Surrogate-model predictions

[ML-r2SCAN+rVV10] hexagonal Zr5Si3 (0001)/rhombohedral Al2O3 (0001) (remark: this method failed a lab check: work of separation): work of separation = 2.64 J/m²
[ML-r2SCAN+rVV10] PtSi (111) (MnP type)–Y (0001) interface (remark: this method has passed no lab check, and failed one on pairs that react): work of separation = 3.68 J/m²
[ML-r2SCAN+rVV10] cubic Na (111)/monoclinic CuAl (10-1): work of separation = 1.32 J/m²
[ML-r2SCAN+rVV10] cubic BeSe (110)/tetragonal CuBSe2 (101): work of separation = 0.45 J/m²
[ML-r2SCAN+rVV10] monoclinic CoGe (110)/cubic Al (111): work of separation = 3.2 J/m²
[ML-r2SCAN+rVV10] tetragonal ZrH2 (112)/orthorhombic WP2 (021): work of separation = 2.68 J/m²
[ML-r2SCAN+rVV10] orthorhombic Nb2B3 (010)/orthorhombic ZnSiN2 (010) (remark: this method failed a lab check: work of separation): work of separation = 2.79 J/m²
[ML-r2SCAN+rVV10] cubic Pd3Sn (110)/cubic Ca (110): work of separation = 3.32 J/m²
[ML-r2SCAN+rVV10] Pmmn CuTe(001) on P63mc CdS(11-20) (remark: this method failed a lab check: work of separation): work of separation = 0.24 J/m²
[ML-r2SCAN+rVV10] P-3m1 Ta2C(0001) on Pm-3m NdCd(110): work of separation = 3.11 J/m²
[ML-r2SCAN+rVV10] tetragonal Pr2O2Te (101)/orthorhombic InS (100): work of separation = 0.5 J/m²
[ML-r2SCAN+rVV10] TaB (101) (CrB type)–Ca (001) interface (remark: this method has passed no lab check, and failed one on pairs that react): work of separation = 2.25 J/m²